# Properties predicted by machine learning for known or invented materials

We ran ML-DFT (r2SCAN) on trigonal CuSrBrO6 (P312) and found that its estimated band gap is 1.26 eV.
When Zn5Cu5Ni3Pd3 (Cm) is calculated with ML-DFT (r2SCAN), the estimated band gap is 0.00 eV.
When tetragonal InPd2Co3 (P4/mmm) is calculated with ML-DFT (r2SCAN), the estimated band gap is 0.00 eV.
When rhombohedral WHfCaO6 (R3) is calculated with ML-DFT (r2SCAN), the estimated band gap is 3.97 eV.